- rhombohedral ordered HgGe0.5Si0.5P2 (R-3c): ML-r2SCAN F_vib(200 K) 17.2 meV atom⁻¹